Crystal & Symmetry & Functional & Remark & Result \\
\hline
La$_{2}$Mg$_{6}$Ag & C2/m, no. 12 & ML-r²SCAN & - & interband imaginary permittivity ε″ at 1 eV 41.4 \\
Si (110)–LaCo$_{5}$ interface & - & ML-r²SCAN with HSE06 band edges & this method failed a lab check & p-type Schottky barrier 0.60 eV \\
Ag3TlTiO4 & P-1, No. 2 & ML-r²SCAN & - & vibrational frequency with the highest IR intensity 646 1/cm \\
Rh$_{2}$YGa & Fm-3m, no. 225 & ML-r²SCAN & - & reflectance at 450 nm 41.0 % \\
C$_{11}$H$_{16}$Cl$_{3}$N$_{3}$OV & P2$_{1}$, no. 4 & ML-r²SCAN+rVV10 & - & E$_{coh}$ 4.59 eV/atom \\
SrTa2B2Mo2Au3 & P4mm & ML-r²SCAN & - & σ$_{abs}$/V for a small spherical nanoparticle in water at λ = 700–1350 nm 4.83 μm²/μm³ \\
Fe$_{4}$Pt$_{5}$Sc & P4/mmm, no. 123 & ML-r²SCAN & - & Drude plasma energy (maximum over directions) 6.03 eV \\
Re$_{3}$HSe$_{4}$ & P-1, no. 2 & ML-r²SCAN and r²SCAN+rVV10 & - & highest LO frequency of the IR-active modes 1320 1/cm \\
Sr2InAlSe5 & Cmc21 & ML-r²SCAN + SOC & - & valence-band spin-splitting energy 1.38 meV \\
K$_{2}$SrCdAs$_{2}$ & Pmc2$_{1}$, no. 26 & ML-r²SCAN & - & CB1–CB2 separation 1.08 eV \\
ScPd$_{2}$Ge & Fm-3m, no. 225 & ML-r²SCAN & - & reflectance at 650 nm 53.3 % \\
KNa$_{2}$VO$_{2}$ & Pnnm, no. 58 & ML-r²SCAN & - & estimated minimum direct band gap 0.79 eV \\